## Ba2Mg4Se3S3 (space group P1), Sb on Se's site
ML-r²SCAN with HSE06 band edges results
remark: further charges may be stable
transition level above valence band (+1/0): 1.07 eV

## Hf10ON10 (space group P3)
ML-DFT (r2SCAN) results
bulk modulus: 262 GPa

## a-HfO2-TeO2-ZrO2 (molar ratio 78:14:8)
ML-DFT (r2SCAN) results
remark: a learned potential made the glass
static dielectric constant: 19.0

## Ga5PtAu (space group P4/mmm)
ML-DFT (r2SCAN) results
plasma frequency: 6.85 eV

## SnLu2O4 (space group P4/mmm)
ML-DFT (r2SCAN) results
electronic permittivity by r2SCAN: 5.42

## PdSrCa3 (space group P4/mmm)
ML-r²SCAN+rVV10 results
plasma frequency: 3.24 eV

## amorphous Hf79Al21 oxynitride with 46% N
ML-r²SCAN+rVV10 results
remark: a learned potential made the glass
density: 8.97 g/cm³

## aluminum(110) contact on barium orthostannate (001)
ML-r²SCAN+rVV10 with HSE06 band edges results
remark: this method failed a lab check
electron barrier: 0.41 eV